Estimated by a model fitted to DFT

| compound | symmetry | system | functional | result |
|---|---|---|---|---|
| α-calcium fluoride | - | Mg$_{Ca}$–Y$_{Ca}$ | ML-HSE06 | pair binding energy for E$_{F}$ = E$_{v}$ + E$_{g}$/2 (> 0 is attractive) 0.16 eV |
| MgO | Fm-3m | Be on Mg's site next to interstitial N | ML-HSE06 | pair binding energy for p-type limit, E$_{F}$ = E$_{v}$ (> 0 is attractive) 1.82 eV |
| ferroelectric orthorhombic hafnium oxide | - | Si$_{O}$–Na$_{i}$ | estimated HSE06 | pair binding energy for (Si$_{O}$-Na$_{i}$)[+5] formed from Si$_{O}$[+4] + Na$_{i}$[+1] (> 0 is attractive) -0.29 eV |
| zinc-blende gallium phosphide | - | Cd$_{Ga}$–N$_{i}$ | estimated HSE06 | pair binding energy for n-type limit, E$_{F}$ = E$_{c}$ (> 0 is attractive) -0.4 eV |
| 2H-WS2 | P63/mmc | Ba on W's site next to F on S's site | ML-HSE06 | pair binding energy for p-type limit, E$_{F}$ = E$_{v}$ (> 0 is attractive) 1.92 eV |
| anatase (titanium dioxide) | - | Al$_{Ti}$–Sc$_{Ti}$ | ML-HSE06 | pair binding energy for (Al$_{Ti}$-Sc$_{Ti}$)[+1] formed from Al$_{Ti}$[0] + Sc$_{Ti}$[+1] (> 0 is attractive) 0.66 eV |
| wurtzite zinc oxide | - | P$_{O}$–Ti$_{Zn}$ | surrogate HSE06 | pair binding energy for (P$_{O}$-Ti$_{Zn}$)[+1] formed from P$_{O}$[-1] + Ti$_{Zn}$[+2] (> 0 is attractive) 1.48 eV |
| ZB indium phosphide | - | Ga$_{P}$–Hf$_{In}$ | estimated HSE06 | pair binding energy for (Ga$_{P}$-Hf$_{In}$)[0] formed from Ga$_{P}$[-1] + Hf$_{In}$[+1] (> 0 is attractive) 0.56 eV |
| cubic scandium oxide | Ia$\bar{3}$ | Cu$_{Sc}$–Zr$_{Sc}$ | estimated HSE06 | pair binding energy for (Cu$_{Sc}$-Zr$_{Sc}$)[+1] formed from Cu$_{Sc}$[0] + Zr$_{Sc}$[+1] (> 0 is attractive) 0.22 eV |
| corundum (alumina) | - | Ca$_{Al}$–Ni$_{i}$ | estimated HSE06 | pair binding energy for (Ca$_{Al}$-Ni$_{i}$)[+3] formed from Ca$_{Al}$[0] + Ni$_{i}$[+3] (> 0 is attractive) 1.03 eV |
| bixbyite indium oxide | - | B$_{In}$–Zr$_{In}$ | estimated HSE06 | pair binding energy for E$_{F}$ = E$_{v}$ + E$_{g}$/2 (> 0 is attractive) 0.19 eV |
| w-aluminum nitride | - | Ge$_{Al}$–Li$_{i}$ | ML-HSE06 | pair binding energy for (Ge$_{Al}$-Li$_{i}$)[+2] formed from Ge$_{Al}$[+1] + Li$_{i}$[+1] (> 0 is attractive) -0.55 eV |
| zinc-blende ZnS | - | As$_{S}$–V$_{Zn}$ | estimated HSE06 | pair binding energy for (As$_{S}$-V$_{Zn}$)[+2] formed from As$_{S}$[+1] + V$_{Zn}$[+1] (> 0 is attractive) 2.4 eV |
| zinc-blende GaAs | F-43m | Fe on Ga's site next to Zn on Ga's site | ML-HSE06 | pair binding energy for E$_{F}$ = E$_{v}$ + E$_{g}$/2 (> 0 is attractive) -0.17 eV |
| β-Ga2O3 | C2/m | Mo on Ga's site next to Si on Ga's site | ML-estimated HSE06 | pair binding energy for Fermi level at the host's own trapped hole's level (> 0 is attractive) -0.87 eV |
| diamond-cubic germanium | - | B$_{Ge}$–Cu$_{i}$ | surrogate HSE06 | pair binding energy for n-type limit, E$_{F}$ = E$_{c}$ (> 0 is attractive) 0.39 eV |
| CuAu-type In$_{0.5}$Ga$_{0.5}$As | - | Sr$_{Ga}$–C$_{i}$, an ordered alloy | ML-HSE06 | pair binding energy for p-type limit, E$_{F}$ = E$_{v}$ (> 0 is attractive) 0.98 eV |
| zinc-blende SiGe | F-43m | Cr on Ge's site next to Sn on Ge's site, an ordered alloy | ML-predicted HSE06 | pair binding energy for p-type limit, E$_{F}$ = E$_{v}$ (> 0 is attractive) 0.02 eV |
| 3C-silicon carbide | F$\bar{4}$3m | Al$_{Si}$–Te$_{C}$ | ML-predicted HSE06 | pair binding energy for p-type limit, E$_{F}$ = E$_{v}$ (> 0 is attractive) 1.07 eV |
| zinc-blende cadmium telluride | - | Ge incorporated on the Cd sublattice next to a vanadium interstitial | ML-HSE06 | pair binding energy for (Ge$_{Cd}$-vanadium$_{i}$)[+1] formed from Ge$_{Cd}$[0] + vanadium$_{i}$[+1] (> 0 is attractive) 0.61 eV |
| hexagonal gallium nitride | - | C$_{Ga}$–Cu$_{i}$ | ML-predicted HSE06 | pair binding energy for (C$_{Ga}$-Cu$_{i}$)[+2] formed from C$_{Ga}$[+1] + Cu$_{i}$[+1] (> 0 is attractive) 0.85 eV |
| zinc-blende ZnSe | F-43m | vacancy of Zn next to interstitial Ni | ML-predicted HSE06 | pair binding energy for p-type limit, E$_{F}$ = E$_{v}$ (> 0 is attractive) 0.99 eV |
| α-quartz GeO2 | P3121 | Be on Ge's site next to Ni on Ge's site | surrogate HSE06 | pair binding energy for (Be$_{Ge}$-Ni$_{Ge}$)[0] formed from Be$_{Ge}$[0] + Ni$_{Ge}$[0] (> 0 is attractive) 1.3 eV |
| rhombohedral lanthanum aluminate | - | V$_{La}$–Cu$_{i}$ | ML-estimated HSE06 | pair binding energy for (V$_{La}$-Cu$_{i}$)[+3] formed from V$_{La}$[0] + Cu$_{i}$[+3] (> 0 is attractive) 2.17 eV |